# Machine-learning estimates for known or invented materials (not calculations)

crystal & space group & case & method & migration barrier [eV] \\
\hline
tetragonal Ba$_{3}$Ga$_{2}$Se$_{5}$S & P4/mmm & barium vacancy (v$_{\mathrm{Ba}}$) diffusion, ion charge: 2, path: the easiest & ML-HSE06 on a learned potential's paths & 0.81 \\